BaZnAsF (space group P4/nmm); ML-DD-r2SCANH with spin-orbit coupling; estimated band gap 1.17 eV
Ba<sub>3</sub>GaB<sub>3</sub>O<sub>9</sub> (space group R-3); ML-DFT-HSE06; estimated band gap 6.11 eV
TiCdLi<sub>2</sub>O<sub>4</sub> (space group Pmn2<sub>1</sub>); ML-DFT-HSE06; estimated band gap 4.87 eV
Ca<sub>2</sub>KIO<sub>6</sub> (space group R3); ML-DFT-HSE06; estimated band gap 4.60 eV
Hg<sub>5</sub>Ag<sub>3</sub>Nb<sub>2</sub>Sr<sub>5</sub> (space group P4mm); ML-DFT-HSE06; estimated band gap 0.00 eV
Ni<sub>3</sub>V<sub>2</sub>Sr<sub>3</sub>O<sub>10</sub> (space group Cmcm); ML-DFT-HSE06; estimated band gap 2.82 eV
SnDyO<sub>3</sub>Cl (space group C2/m); ML-DFT-HSE06 (remark: 4f levels left out); estimated band gap 4.86 eV
BiSb9 (space group P21); ML-DFT-HSE06; estimated band gap 0.19 eV
Ba4GdCo2SbO10 (space group Fm-3m); ML-DFT-HSE06; estimated band gap 3.63 eV
BaPbHf2(BO3)4 (space group R-3c); ML-GW (G0W0 from r2SCAN); estimated band gap 6.75 eV
BaSb<sub>6</sub>Si<sub>3</sub>B<sub>6</sub>O<sub>24</sub>F<sub>2</sub> (space group P3m1); ML-DFT-HSE06; estimated band gap 4.81 eV
Sn<sub>4</sub>Ga<sub>2</sub>Pa<sub>2</sub>GeO<sub>14</sub> (space group C2/c); ML-DFT-HSE06; estimated band gap 3.06 eV
Al<sub>2</sub>Zr<sub>3</sub>Ge<sub>3</sub>O<sub>13</sub> (space group P-1); ML-DFT-HSE06; estimated band gap 4.33 eV
Ba6ThO8 (space group Fm-3m); ML-DFT-HSE06; estimated band gap 4.01 eV
Zr3PN2 (space group Cmcm); ML-DFT-HSE06; estimated band gap 0.00 eV
RuAgF<sub>7</sub> (space group P2<sub>1</sub>/c); ML-DFT-HSE06; estimated band gap 2.18 eV
Ta<sub>4</sub>Fe<sub>2</sub>O<sub>13</sub> (space group C2/m); ML-DFT-HSE06; estimated band gap 3.51 eV
Tl<sub>8</sub>Cu<sub>4</sub>Ag<sub>3</sub>MgTe<sub>16</sub> (space group I-4); ML-HSEsol; estimated band gap 0.00 eV
In<sub>3</sub>Hg<sub>2</sub>Ag<sub>3</sub>S<sub>8</sub> (space group P-4); ML-G0W0 with spin-orbit coupling; estimated band gap 1.06 eV
In3GaF6 (space group Fm-3m); ML-DFT-HSE06; estimated band gap 3.00 eV
MnEuFrSe<sub>3</sub> (space group Cmcm); ML-DFT-HSE06; estimated band gap 0.06 eV
SrAuSnF7 (space group Ima2); ML-DFT-HSE06; estimated band gap 2.41 eV
AlO<sub>4</sub>N (space group P2<sub>1</sub>); ML-DFT-HSE06; estimated band gap 5.36 eV
Cs8Zr6C2O11 (space group I-42m); ML-DFT-HSE06; estimated band gap 1.27 eV
Zn<sub>4</sub>CO<sub>6</sub> (space group R3); ML-DFT-HSE06; estimated band gap 3.66 eV
Ni<sub>6</sub>Mg<sub>2</sub>N (space group Fm-3m); ML-DFT-HSE06; estimated band gap 0.00 eV
Zn<sub>3</sub>Ba<sub>2</sub>Se<sub>5</sub> (space group Cmcm); ML-DFT-HSE06; estimated band gap 2.33 eV
RaTeO<sub>3</sub> (space group P2<sub>1</sub>/m); ML-DFT-HSE06; estimated band gap 3.93 eV
CaSi<sub>2</sub>N<sub>2</sub> (space group P-3m1); ML-G0W0 with spin-orbit coupling; estimated band gap 1.72 eV
CaY15Si8O40 (space group P1); ML-DFT-HSE06; estimated band gap 1.45 eV
Na$_{2}$PuI$_{6}$ (space group P$\bar{3}$1m); ML-DFT-HSE06; estimated band gap 1.32 eV
ZrGaBr<sub>7</sub> (space group Pc); ML-DFT-HSE06; estimated band gap 4.03 eV